Approximate values from a learned model for real and hypothetical materials.

[ML-r²SCAN] HfRuScZn (F-43m): Pugh's ratio B/G = 2.47
[ML-r²SCAN] PrBe13 (Fm-3c): reflectance at 650 nm = 47.1 %